PbSnLa2O7 (#2) was studied in ML-r²SCAN, where its high-frequency dielectric constant equals 4.76.
Within ML-r²SCAN, the (010) surface of NaTiO(AsO4) (Cm) (from the bulk band edges) is found to have an ionization energy of 7.73 eV.
amorphous 42.7Ga2O3·28.2In2O3·29.1ZnO was studied in ML-r²SCAN+rVV10 (remark: a learned potential made the glass), where its density (d) equals 5.89 g cm⁻³.
Within ML-r²SCAN+U+rVV10, LiTb3NdH3O8 (P21/m) is found to have a conduction-band effective mass of 0.93 m_0.
SnPb2Pr4Sc2N4 (#187) was studied in ML-r²SCAN, where its shear modulus μ equals 49.0 GPa.
Ta16Rh7Ti6 (#8) was studied in ML-r²SCAN, where its predicted bandgap energy equals 0.00 eV.
C6H6I9Tl3O3 (#190) was studied in ML-r²SCAN+rVV10, where its predicted bandgap energy equals 2.20 eV.
cubic LaAlO3(100) covered by AlN(10-10), fit 2 was studied in ML-r²SCAN+rVV10 (remark: this method failed a lab check), where its interface separation energy equals 2.51 J m-2.
amorphous Ge18Si11Te42Se29 was studied in ML-HSE (remark: a learned potential made the glass), where its predicted bandgap without tail states equals 1.65 eV.
Within ML-GW (G0W0 from r²SCAN), VPd2LaO6 (#2) is found to have a predicted bandgap energy of 1.85 eV.
Within ML-r²SCAN with HSE06 band edges, RhAs on AlN(0001) (remark: this method failed a lab check) is found to have an n-type barrier height of 2.35 eV.
amorphous 46La2O3·30Ta2O5·24Ga2O3 was studied in ML-HSE (remark: a learned potential made the glass), where its predicted E_g (with band tails) equals 5.05 eV.